Source of all values: a machine-learned model estimating the named method's output, not calculations or measurements. Some random noise has been added.

For the defect-pair binding energy (all species neutral, positive for attraction) for the nearest-neighbour configuration of Te occupying one O site and the Ni interstitial in monoclinic ZrO2, the ML-estimated HSE06 value is 0.0 eV.
For a defect pair in rutile SnO2 with interstitial Cu next to an extra Ti atom between lattice sites, we find the ML-estimated HSE06 neutral-state binding energy to be about 0.14 eV.
According to ML-estimated HSE06, the binding energy (drop in energy from two distant neutral defects to one neutral pair) for Ni at a site normally held by Ga with the Fe_i defect as its nearest neighbour in InGaAs2 equals 1.41 eV.
Result for Cl at an interstitial site immediately neighbouring the As vacancy in zinc-blende AlAs, ML-estimated HSE06 level, association energy (energy released on pairing, with all species neutral): 5.2 eV.
Property: binding energy (drop in energy from two distant neutral defects to one neutral pair); system: Zn on the Si sublattice in the first coordination shell of Cd at a site normally held by Zr in zircon, ZrSiO4; ML-estimated HSE06 value: -0.17 eV.
Estimated defect binding energy (pair and separate parts all uncharged, positive means bound) for a vacant Se site adjacent to the Hf_W substitutional defect in bulk 2H-WSe2 (ML-estimated HSE06): about 0.5 eV.
The ML-estimated HSE06 defect-defect binding energy for a vacancy on the Ti sublattice immediately neighbouring a single Pt interstitial in SrTiO3 (I4/mcm) (remark: all defects neutral) is about 8.5 eV.
